Output of a DFT surrogate for materials that may not exist.

[ML-DFT-r2SCAN] K8AuIn11 in R-3c: incompressibility = 15 GPa
[ML-PBE0] Ba5(AlO3)3Br in #20: estimated bandgap energy = 6.1 eV
[ML-r2SCAN+U] Sm2TaWO6 in P21/c (remark: without LO-TO splitting): highest Γ-point phonon frequency = 691 1/cm
[ML-DFT-PBEsol] MgGeSb2 in #122, (110) surface plane: surface energy = 0.5 J/m²
[ML-r2SCAN+U] Na2Li4Ti3Cu3O12 in #6 (remark: without LO-TO splitting): highest Γ-point phonon frequency = 748 1/cm
[ML-r2SCAN+rVV10] amorphous Si0.63Te0.32As0.05 (remark: a learned potential made the glass): volumetric mass density = 3.7 g/cm³
[ML-HSE06+SOC] AlAs1−xPx (x = 0.5)/GaAs1−xPx (x = 0.4375) heterojunction grown on GaSb(001) (remark: this method failed a lab check): valence band lineup (first layer measured from the second layer) = -0.5 eV
[ML-r2SCAN+rVV10 with HSE06 band edges] tetragonal SmSF(001)/zircon-type ZrSiO4(100) stack (remark: 4f levels left out): valence band lineup (film measured from the substrate) = 2.2 eV
[ML-r2SCAN+rVV10] YSc2HfS6 in #139: modulus of rigidity (G) = 48 GPa
[ML-r2SCAN with HSE06's shift] amorphous Ta77Sc23 oxide (remark: a learned potential made the glass; this method failed a lab check): estimated optical band gap (Tauc) = 4.7 eV
[ML-r2SCAN+rVV10] amorphous Ti0.56Ba0.44Ox (remark: a learned potential made the glass): volumetric mass density = 4.6 g/cm³
[ML-DFT-HSE06] NiSc2O4 in #91, (110) surface plane, from the bulk band edges: valence band maximum below the vacuum level = 6.0 eV
[ML-DFT-r2SCAN] Mg2SeS in #62, (100) surface plane: valence band maximum below the vacuum level = 6.2 eV
[ML-DFT-r2SCAN] Ni5Au in #65, (151) surface plane: electron work function = 4.7 eV
[ML-DFT-r2SCAN] Ti2RuO6 in #136, Ru–Ti antisite pair, charge: 0: antisite pair formation energy (nearby sites) = -0.2 eV
[ML-HSE06+SOC] GaAs0.5Sb0.5/In0.5Al0.5P on GaP0.75Sb0.25(001) (remark: this method failed a lab check): valence band lineup (first layer measured from the second layer) = 1.4 eV
[ML-DFT-r2SCAN] Ag2Cu3Se7 in #10: ħω_p = 3.2 eV
[ML-r2SCAN0] Li2Ta4O11 in #167: optical dielectric constant = 4.2
[ML-DFT-r2SCAN] Fr2NaAl3F12 in #166: modulus of rigidity (G) = 31 GPa
[ML-r2SCAN+rVV10 with HSE06 band edges] trigonal SrMg2N2(0001)/orthorhombic InVO4(010) stack: valence band lineup (film measured from the substrate) = 3.0 eV
[ML-DFT-r2SCAN] PbCu3TeO7 in #62: estimated bandgap energy = 0.8 eV
[ML-r2SCAN with HSE06's shift] amorphous Sc53Mo47 oxynitride with 50% N (remark: a learned potential made the glass; this method failed a lab check): estimated optical band gap (Tauc) = 3.0 eV
[ML-r2SCAN+rVV10] Ru(10-11) contact to ML arsenene: unrelaxed W_sep = 2.9 J/m²
[an ML model of a dielectric-dependent hybrid+SOC] LaAlxIn1−xO3 (x = 0.75)/PbTiO3 heterojunction grown on Ba0.5Ca0.5TiO3(001) (remark: this method failed a lab check): conduction band lineup (second layer measured from the first layer) = -2.7 eV
[ML-r2SCAN+rVV10] bismuth in #166, single arsenic impurity atom: heat of solution with respect to the pure elemental solute = 0.3 eV
[ML-DFT-HSE06] Pd2Ge in P4/nmm: estimated bandgap energy = 0.0 eV
[ML-r2SCANh] K4Ti3CoO9 in #70: static dielectric constant κ = 14
[ML-r2SCAN and PBEsol+U] HfMn4V7O16 in #12: static dielectric constant κ = 16
[ML-r2SCAN+rVV10 with HSE06 band edges] CuSbS3 in R-3, N on S's site (remark: further charges may be stable): (-1/0) acceptor level above the valence band = 0.4 eV
[ML-r2SCAN+rVV10] tetragonal WO3(001) with a hexagonal Mg(10-10) overlayer (remark: this method failed a lab check): ideal work of separation (W_sep) = 2.3 J/m²
[ML-r2SCAN+rVV10] amorphous BNH (atomic ratio B:N:H = 14:63:23, 2.402 g/cm3) (remark: a learned potential made the glass): modulus of elasticity in tension = 227 GPa
[ML-r2SCAN+rVV10] Cd5Te4S in I-4m2: average LTC at 300 K excluding isotope scattering, from r2SCAN Boltzmann transport calculations = 2.9 W/(m K)